{"compound": "Cs₂RbPdO₂", "space_group": "Pnnm", "method": "ML-r2SCAN+rVV10", "mean electron effective mass [electron masses]": 11.2}
{"compound": "non-crystalline silicon boron oxynitride (Si₀.₇₈B₀.₂₂O₀.₉₈₅N₀.₆₀₄)", "method": "ML-r2SCAN", "remark": "a learned potential made the glass", "static dielectric constant": 5.06}
{"compound": "Sc₃Te₂S", "space_group": "P3̄m1", "method": "ML-PBEsol + spin-orbit coupling", "resistivity at 300 K [μΩ cm]": 74}
{"compound": "monolayer WSi2N4 on NbC(100)", "method": "ML-r2SCAN+rVV10 with HSE06 band edges", "remark": "this method failed a lab check", "electron barrier [eV]": 0.48}
{"compound": "RbAg₂NbCl₈", "space_group": "P1̄", "method": "ML-HSE06", "predicted band gap [eV]": 1.21}
{"compound": "non-crystalline Ge₀.₄₁Sn₀.₃₄Mg₀.₂₅O₁.₇₅", "method": "ML-r2SCAN", "remark": "a learned potential made the glass", "static dielectric constant": 11.0}
{"compound": "Rb₅InSe₄", "space_group": "Pbca", "system": "(021) facet", "method": "ML-r2SCAN+rVV10", "ionization potential [eV]": 3.15}
{"compound": "WTc₂Si", "space_group": "Fm3̄m", "method": "ML-r2SCAN", "predicted band gap [eV]": 0.00}
{"compound": "interface of ZnSe with ZnTe₀.₁₈₇₅Se₀.₈₁₂₅, coherently strained to (110)-oriented ZnS₀.₅Se₀.₅", "method": "ML-HSE06 + spin-orbit coupling", "remark": "this method failed a lab check", "hole barrier from the first layer into the second [eV]": -0.41}
{"compound": "K₆Rb₂Si₂Te₈Se₃", "space_group": "Pmm2", "method": "ML-HSEsol", "predicted band gap [eV]": 1.58}
{"compound": "LiBaMg₂InSi₃O₁₀F₂", "space_group": "P1", "method": "ML-r2SCAN", "mean electron effective mass [electron masses]": 0.52}
{"compound": "Ca₂La₆YCo₃N₉", "space_group": "C2/m", "system": "(100) facet", "method": "ML-r2SCAN", "work function [eV]": 2.26}
{"compound": "Li₂PtIn₂", "space_group": "R3̄m", "system": "(101̄7) facet", "method": "ML-PBEsol", "work function [eV]": 3.50}
{"compound": "Co₂SO", "space_group": "Pa3̄", "method": "ML-r2SCAN+rVV10, quasi-harmonic to first order", "mean linear thermal expansion at 300 K by r2SCAN [10⁻⁶/K]": 8.5}
{"compound": "Pd(111) on Nb2O5(111) (B-type pentoxide structure)", "method": "ML-r2SCAN+rVV10 with HSE06 band edges", "electron barrier [eV]": 0.99}
{"compound": "BaAl4Se7", "space_group": "Pmn21", "system": "(110) surface", "method": "ML-r2SCAN", "surface energy [J/m²]": 0.47}